formula & space group & case & theory & ionization potential (IP) [eV] \\
\hline
lanthanum chromium oxide (LaCr3O6) & Cmcm & (1 1 2) surface plane & ML-DFT-r2SCAN & 4.3 \\
WMo2Se6 & Cmcm & (011) surface & ML-r2SCAN+rVV10 & 5.2 \\
Ge1 O3 Y1(0 0 1) slab & C2/m & - & ML-DFT-r2SCAN & 5.6 \\
O4 Pt1 Si1(0 1 0) slab & Pnc2 & - & ML-r2SCAN+rVV10 & 7.6 \\